Crystal & Space group & Method & Valence-band hole effective mass [m₀] \\
\hline
Na5Ag3Br8 & R-3m & ML-r²SCAN & 1.79 \\
SiSeF8 & P1 & ML-r2SCAN+rVV10 & 12.5 \\